compound & space group & theory & plasma frequency [eV] \\
\hline
Ni$_3$Ti & Pmmn, No. 59 & ML-r²SCAN & 3.07 \\
AgHf$_7$Ru$_7$Zn$_{10}$ & F$\bar{4}$3m, No. 216 & ML-r²SCAN & 2.51 \\